# Machine-learning estimates for materials that may not exist (not calculations)

[ML-r2SCAN] ZnTaO3 in Pbcn: formation energy from the elements = -2.5 eV per atom
[ML-HSE06] Y16O7BiS8 in P-1: formation energy from the elements = -2.4 eV per atom
[ML-r2SCAN+rVV10] C24H20Mn3N10O10 in P-1: formation energy from the elements = -0.3 eV per atom
[ML-r2SCAN] InRh5P2 in Immm: formation energy from the elements = -0.6 eV per atom